Estimates for ideal, clean interfaces

formula; theory; remark; work of separation W_sep [J m⁻²]
film of Tc(10-11) on BiNbO4(010); ML-estimated r2SCAN+rVV10; this method failed a lab check: work of separation; 1.7
film of NbB2(10-11) on monoclinic Ga2O3(100); ML-estimated r2SCAN+rVV10; this method failed a lab check: work of separation; 0.8
film of PdTe2(0001) on YSi(001); ML-estimated r2SCAN+rVV10; -; 1.38
film of HoHg(110) on c-BN(110); ML-estimated r2SCAN+rVV10; this method failed a lab check: work of separation; 1.8
film of Cu2S(102) on AgScSe2(10-10); ML-estimated r2SCAN+rVV10; -; 0.68
Fm-3m Cu(100) on Pnma PdGe(011); ML-estimated r2SCAN+rVV10; -; 2.38
film of ZrW2(110) on Bi2O3(010); ML-estimated r2SCAN+rVV10; this method failed a lab check: work of separation; 2.35
P-3m1 MgBr2(0001) on Pnma BaI2(001); ML-estimated r2SCAN+rVV10; -; 0.16
film of TaRu(110) on TiN(100); ML-estimated r2SCAN+rVV10; -; 3.06
film of Ti2O(0001) on Cu2ZnGeS4(001); ML-estimated r2SCAN+rVV10; this method failed a lab check: work of separation; 3.46
film of MoN(10-10) on Co2FeAl(100); ML-estimated r2SCAN+rVV10; -; 4.28
V(110) on WSi2(110) (molybdenum disilicide structure); ML-estimated r2SCAN+rVV10; this method has passed no lab check, and failed one on pairs that react; 5.04
film of NiSb2(010) on TaO2(100); ML-estimated r2SCAN+rVV10; -; 0.92
film of Ti3AlC(100) on CdO(100); ML-estimated r2SCAN+rVV10; this method failed a lab check: work of separation; 2.67
film of ZrIr3(111) on orthorhombic BaTiO3(100); ML-estimated r2SCAN+rVV10; this method failed a lab check: work of separation; 1.98
F-43m AlP(111)A on P-3m1 CaCd2As2(0001); ML-estimated r2SCAN+rVV10; -; 0.88
film of CuS(0001) on Ti5Si3(0001); ML-estimated r2SCAN+rVV10; -; 4.05
film of Sb2TeSe2(0001) on NiBr2(0001); ML-estimated r2SCAN+rVV10; -; 0.24
film of Ti3Ge(101) on Na(111); ML-estimated r2SCAN+rVV10; -; 1.21
CoAl(110)–LaScO3(100) (orthorhombic perovskite type) interface; ML-estimated r2SCAN+rVV10; this method failed a lab check: a work of adhesion's change between two substrates; 1.45
Fm-3m VN(100) on R-3m GeSb2Te4(0001); ML-estimated r2SCAN+rVV10; this method failed a lab check: work of separation; 0.58
film of TmIn3(110) on ScPtSb(110); ML-estimated r2SCAN+rVV10; this method failed a lab check: work of separation; 2.28
film of NbRu(111) on Dy2O2Te(102); ML-estimated r2SCAN+rVV10; this method failed a lab check: work of separation; 2.15
film of Ni(100) on ZnAs(100); ML-estimated r2SCAN+rVV10; this method failed a lab check: work of separation; 2.71
film of Ca(111) on TiO(20-1); ML-estimated r2SCAN+rVV10; -; 1.52
film of OsSb2(010) on Ge(110); ML-estimated r2SCAN+rVV10; -; 1.94
Au(111)–B-terminated MgB2(10−14) (aluminium diboride type) interface; ML-estimated r2SCAN+rVV10; this method has passed no lab check, and failed one on pairs that react; 2.25
film of LaH2(111) on ZnSe(111)A; ML-estimated r2SCAN+rVV10; this method failed a lab check: work of separation; 1.33
film of Ta3Al2C(100) on CdUO4(010); ML-estimated r2SCAN+rVV10; this method failed a lab check: work of separation; 2.71
film of TlErS2(0001) on BaS3(001); ML-estimated r2SCAN+rVV10; -; 0.22
Fm-3m BaF2(111) on P63mc ZnS(0001)B; ML-estimated r2SCAN+rVV10; -; 0.36
film of Ti9Se2(010) on AgYTe2(001); ML-estimated r2SCAN+rVV10; this method failed a lab check: work of separation; 1.03